Estimated by a model fitted to DFT

According to surrogate HSE06, In on Ga's site next to Zr on Ga's site in wurtzite GaN (P63mc) has an association energy for E_F at the CBM (positive means attraction) of 0.02 eV.

At the ML-HSE06 level, an arsenic dopant on an oxygen site paired with a lanthanum dopant on a scandium site (As(O)–La(Sc)) in C-type Sc2O3 shows an association energy for (As(O)-La(Sc))^- formed from As(O)^- + La(Sc)^0 (positive means attraction) of 0.25 eV.

According to ML-HSE06, Sn on Ti's site next to interstitial Li in rutile TiO2 (P42/mnm) has an association energy for (Sn(Ti)-Li(i))^+ formed from Sn(Ti)^0 + Li(i)^+ (positive means attraction) of -0.06 eV.

According to ML-predicted HSE06, a tantalum dopant on a tin site paired with a zinc dopant on a tin site (Ta(Sn)–Zn(Sn)) in α-SnO (P4/nmm) has an association energy for (Ta(Sn)-Zn(Sn))^0 formed from Ta(Sn)^+ + Zn(Sn)^- (positive means attraction) of 0.42 eV.